# Surrogate-model predictions for known or invented materials

In0.0625Al0.125Ga0.8125As0.875Sb0.125/InAlAs (87.5% In) heterostructure on a (110) InP substrate | ML-HSE06 + SOC | estimated band gap E_g of In0.875Al0.125As: 0.625 eV
AlAsSb (87.5% Sb)/indium arsenide heterostructure on a (001) In0.125Al0.875Sb substrate | ML-HSE06 + SOC | estimated band gap E_g of InAs: 0.181 eV
In0.375Ga0.625As0.375Sb0.625/In0.75Al0.25As0.5625Sb0.4375 heterostructure on a (001) InP substrate | ML-HSE06 + SOC | estimated band gap E_g of In0.75Al0.25As0.5625Sb0.4375: 0.575 eV
AlGaAs (81.25% Al)/InAlP (12.5% In) heterostructure on a (001) GaAs substrate | ML-HSE06 + SOC | estimated band gap E_g of In0.125Al0.875P: 1.96 eV
AlGaP (25% Al)/Al0.5Ga0.5As0.25P0.75 heterostructure on a (001) GaAs substrate | ML-HSE06 + SOC | estimated band gap E_g of Al0.5Ga0.5As0.25P0.75: 1.80 eV
In0.125Ga0.875As0.125Sb0.875/In0.8125Al0.1875As0.75P0.25 heterostructure on a (001) In0.875Al0.125P substrate | ML-HSE06 + SOC | estimated band gap E_g of In0.8125Al0.1875As0.75P0.25: 0.99 eV
In0.625Ga0.375As0.9375P0.0625/SiGe (68.75% Ge) heterostructure on a (001) InP substrate | ML-HSE06 + SOC | estimated band gap E_g of Si0.3125Ge0.6875: 0.400 eV
In0.125Ga0.875As0.1875P0.8125/Al0.6875Ga0.3125As0.125P0.875 heterostructure on a (110) GaP substrate | ML-HSE06 + SOC | estimated band gap E_g of Al0.6875Ga0.3125As0.125P0.875: 2.03 eV
In0.9375Al0.0625As0.125P0.875/InAlAs (68.75% In) heterostructure on a (001) In0.875Al0.125As substrate | ML-HSE06 + SOC | estimated band gap E_g of In0.6875Al0.3125As: 0.86 eV
Ge/In0.3125Al0.6875P on Al0.1875Ga0.8125As(001) | ML-HSE06 + SOC | estimated band gap E_g of In0.3125Al0.6875P: 2.06 eV
AlGaAs (43.75% Al)/AlPSb (25% Sb) heterostructure on a (001) GaAs substrate | ML-HSE06 + SOC | estimated band gap E_g of AlP0.75Sb0.25: 1.49 eV
InGaAs (50% In)/Al0.5Ga0.5As0.6875P0.3125 heterostructure on a (001) GaAs substrate | ML-HSE06 + SOC | estimated band gap E_g of Al0.5Ga0.5As0.6875P0.3125: 1.89 eV
SiGe (81.25% Ge)/SiGe (90.625% Ge) heterostructure on a (001) InP substrate | ML-HSE06 + SOC | estimated band gap E_g of Si0.09375Ge0.90625: 0.372 eV
InGaSb (12.5% In)/indium antimonide heterostructure on a (001) GaSb substrate | ML-HSE06 + SOC | estimated band gap E_g of InSb: 0.132 eV
InGaSb (6.25% In)/InAlSb (62.5% In) heterostructure on a (001) In0.375Ga0.625As substrate | ML-HSE06 + SOC | estimated band gap E_g of In0.625Al0.375Sb: 0.544 eV
CdSSe (56.25% Se)/Cd0.0625Mg0.9375Se0.9375Te0.0625 heterostructure on a (001) InP substrate | ML-HSE06 + SOC | estimated band gap E_g of Cd0.0625Mg0.9375Se0.9375Te0.0625: 3.02 eV
aluminum phosphide/ZnCdSe (68.75% Zn) heterostructure on a (110) InP substrate | ML-HSE06 + SOC | estimated band gap E_g of Zn0.6875Cd0.3125Se: 1.76 eV
GaAsSb (31.25% Sb)/AlAsSb (75% Sb) heterostructure on a (001) GaSb substrate | ML-HSE06 + SOC | estimated band gap E_g of AlAs0.25Sb0.75: 1.39 eV
InAlSb (18.75% In)/In0.4375Ga0.5625As0.125Sb0.875 heterostructure on a (110) InP substrate | ML-HSE06 + SOC | estimated band gap E_g of In0.4375Ga0.5625As0.125Sb0.875: 0.287 eV
GaAsSb (81.25% Sb)/aluminum arsenide heterostructure on a (001) In0.75Al0.25As substrate | ML-HSE06 + SOC | estimated band gap E_g of AlAs: 1.47 eV
MgZnO (25% Mg)/MgZnO (31.25% Mg) heterostructure on a (0001) ZnO substrate | ML-HSE06 + SOC | estimated band gap E_g of Mg0.3125Zn0.6875O: 3.21 eV
In0.625Al0.0625Ga0.3125As/GaAsSb (62.5% Sb) heterostructure on a (001) Zn0.125Cd0.875Se substrate | ML-HSE06 + SOC | estimated band gap E_g of GaAs0.375Sb0.625: 0.455 eV
Si0.28125Ge0.65625Sn0.0625/Si0.5625Rh0.4375 heterostructure on a (001) Ge substrate | ML-HSE06 + SOC | estimated band gap E_g of Si0.5625Rh0.4375: 1.02 eV
Hg0.375Zn0.625S0.3125Se0.6875/InP on In0.875Al0.125As(001) | ML-HSE06 + SOC | estimated band gap E_g of InP: 1.14 eV
AlGaP (50% Al)/AlAsP (81.25% P) heterostructure on a (110) Si substrate | ML-HSE06 + SOC | estimated band gap E_g of AlAs0.1875P0.8125: 1.93 eV
GaAsSb (50% Sb)/InAlAs (87.5% In) heterostructure on a (001) GaSb substrate | ML-HSE06 + SOC | estimated band gap E_g of In0.875Al0.125As: 0.454 eV
In0.0625Al0.5625Ga0.375As/Al0.4375Ga0.5625As0.5P0.5 on GaAs(001) | ML-HSE06 + SOC | estimated band gap E_g of Al0.4375Ga0.5625As0.5P0.5: 1.85 eV
In0.5Al0.1875Ga0.3125Sb/InSb on InSb(110) | ML-HSE06 + SOC | estimated band gap E_g of InSb: 0.082 eV
GaAs0.875P0.125/Cd0.3125Mg0.6875Se on AlAs0.8125P0.1875(001) | ML-HSE06 + SOC | estimated band gap E_g of Cd0.3125Mg0.6875Se: 2.55 eV
AlAsSb (12.5% Sb)/In0.375Al0.125Ga0.5As heterostructure on a (001) InAs substrate | ML-HSE06 + SOC | estimated band gap E_g of In0.375Al0.125Ga0.5As: 0.436 eV
InAs/Hg0.0625Zn0.9375S0.0625Se0.9375 on Si(001) | ML-HSE06 + SOC | estimated band gap E_g of Hg0.0625Zn0.9375S0.0625Se0.9375: 1.90 eV
In0.125Ga0.875As0.5625P0.4375/InGaP (37.5% In) heterostructure on a (110) GaAs substrate | ML-HSE06 + SOC | estimated band gap E_g of In0.375Ga0.625P: 1.94 eV